These calculated values have been blurred a little, so none is exact

{"compound": "α-alumina", "system": "hydrogen interstitial defect next to a substitutional titanium impurity at the aluminum site", "method": "approximate HSE06", "binding energy E_b (neutral defects, positive if bound) [eV]": 2.07}
{"compound": "monoclinic hafnium oxide", "space_group": "#14", "system": "oxygen-vacancy-assisted migration of oxygen-site fluorine, q = +3", "method": "approximate HSE06", "remark": "The guest and the vacancy have formal charges of one sign, so they may repel, and be kept together only by the definition", "migration energy in the (1 0 0) plane [eV]": 1.26}
{"compound": "hexagonal La2O3", "space_group": "P-3m1", "system": "Ge on La's site next to N on O's site", "method": "approximate HSE06", "remark": "Ge_La–N_O(+6) may not be converged; Ge_La–N_O(+5) may not be converged", "(+6/+5) level relative to the valence band maximum [eV]": 1.65}
{"compound": "α-quartz silica", "space_group": "#154", "system": "substitutional germanium impurity at the silicon site next to a substitutional carbon impurity at the oxygen site", "method": "approximate HSE06", "remark": "C_O–Ge_Si can rearrange into a lower defect", "(0/-1) level's depth below the conduction band minimum [eV]": 3.09}